# Approximate values from a learned model for materials that may not exist (not calculations)

With ML-r2SCAN+rVV10 with HSE06 band edges, we obtain for trigonal MgAl2C2 (0001) grown on cubic AlAs (110) a conduction band lineup (MgAl2C2 measured from AlAs) of 1.0 eV.
With ML-r2SCAN meta-GGA, we obtain for tetragonal ScSrO4Ga4 (space group P4/mmm) an imaginary part of the interband dielectric function at 1 eV of 8.
Calculations on tetragonal Ti4ZnGeY2 (space group I-4m2) with ML-r2SCAN meta-GGA yield a −Re(ε)/Im(ε) at a wavelength of 633 nm of 0.1.
With ML-r2SCAN+U+rVV10 shifted to the HSE06 gap, we obtain for orthorhombic C2H6MnO6Se (space group Fddd) a ν_d of 50.